Estimated by a model fitted to DFT

Formula  System  Functional  Remark  Transition level (4+/3+) below E_c [eV]
θ-Al2O3  titanium–tungsten defect pair (Ti(Al)–W(Al))  surrogate HSE06  shallow levels aren't counted  5.35